Surrogate-model predictions

1. monoclinic zirconia in P2$_1$/c, Be–Ge complex (Be$_{\mathrm{Zr}}$–Ge$_{\mathrm{Zr}}$): ML-hybrid DFT (HSE06) (remark: shallow levels aren't counted) transition level ε(0/2−) measured from the VBM 1.58 eV
2. alpha-quartz silica, O–Be complex (O$_{\mathrm{Si}}$–Be$_{\mathrm{i}}$): ML-hybrid DFT (HSE06) (remark: shallow levels aren't counted) transition level ε(1−/2−) measured from the VBM 6.75 eV
3. 4H-SiC in P63mc, S on C's site next to interstitial Fe: ML-hybrid DFT (HSE06) (remark: shallow levels aren't counted) transition level ε(1+/0) measured from the VBM 2.56 eV
4. α-alumina, Ga–Co complex (Ga$_{\mathrm{Al}}$–Co$_{\mathrm{i}}$): ML-estimated hybrid DFT (HSE06) (remark: shallow levels aren't counted) acceptor ionization energy (0/1−) 6.53 eV
5. w-aluminum nitride, P–Zr complex (P$_{\mathrm{Al}}$–Zr$_{\mathrm{Al}}$): ML-predicted hybrid DFT (HSE06) (remark: shallow levels aren't counted) transition level ε(3+/1+) measured from the VBM 3.03 eV
6. bixbyite indium oxide, B–Si complex (B$_{\mathrm{In}}$–Si$_{\mathrm{O}}$): ML-hybrid DFT (HSE06) (remark: shallow levels aren't counted) transition level ε(6+/4+) measured from the VBM 1.31 eV
7. zinc-blende ZnSe in F$\bar{4}$3m, vacancy–Cr complex (V$_{\mathrm{Zn}}$–Cr$_{\mathrm{i}}$): surrogate hybrid DFT (HSE06) (remark: shallow levels aren't counted) acceptor ionization energy (0/1−) 1.31 eV
8. zinc-blende Si$_{0.5}$Ge$_{0.5}$, Au–F complex (Au$_{\mathrm{Si}}$–F$_{\mathrm{Ge}}$), ordered alloy: ML-predicted hybrid DFT (HSE06) (remark: shallow levels aren't counted) acceptor ionization energy (0/1−) 0.91 eV
9. h-boron nitride in P6$_3$/mmc, As–F complex (As$_{\mathrm{B}}$–F$_{\mathrm{i}}$): estimated hybrid DFT (HSE06) (remark: shallow levels aren't counted) acceptor ionization energy (0/1−) 3.71 eV
10. ordered Hf$_{0.5}$Zr$_{0.5}$O$_2$ in Pc, Fe–vacancy complex (Fe$_{\mathrm{Hf}}$–V$_{\mathrm{O}}$), ordered alloy: surrogate hybrid DFT (HSE06) (remark: shallow levels aren't counted) transition level ε(1+/0) measured from the VBM 2.61 eV
11. rutile SnO2 in P42/mnm, C on O's site next to a vacancy of O: ML-estimated hybrid DFT (HSE06) (remark: shallow levels aren't counted) transition level ε(1+/0) measured from the VBM 2.6 eV
12. beta-gallium oxide in C2/m, C–K complex (C$_{\mathrm{O}}$–K$_{\mathrm{i}}$): ML-hybrid DFT (HSE06) (remark: shallow levels aren't counted) transition level ε(3+/1+) measured from the VBM 1.98 eV